1. Hf3Mg3In4Ni2Ir2 [I4mm]: ML-r²SCAN minimum unscreened plasma energy over polarizations 1.85 eV
2. Cu17Cd7O24 [Pmm2]: ML-r2SCAN+U net spin moment 0.001 μB per atom
3. SrCa4Rh [Immm], neutral Sr vacancy, Sr-rich: ML-r²SCAN total magnetic moment change ΔM 0.01 Bohr magnetons
4. Au2CoGa3 [Cmcm]: ML-r²SCAN volume scaling exponent of the magnetic moment 2.66